Estimates for ideal, clean interfaces

formula, functional, work of separation [J/m²]
V2AlC(0001) covered by WSi2(101), ML-r2SCAN+rVV10, 4.6
Ca(111) covered by K(111), ML-r2SCAN+rVV10, 0.47
ZnSe(110) covered by SrMg2Bi2(0001), ML-r2SCAN+rVV10, 0.62
NiAs(10-10) covered by Ti2AlN(0001), ML-r2SCAN+rVV10, 3.72
I4/mmm OsAl2(110) on R-3 Ba2BiSbO6(01-12), ML-r2SCAN+rVV10, 1.12
RuIn3(001) covered by CdUO4(010), ML-r2SCAN+rVV10, 0.92
CuAl(001) covered by Au(110), ML-r2SCAN+rVV10, 2.85
Pm-3n W(110) on Pm-3m Ni3Si(110), ML-r2SCAN+rVV10, 6.1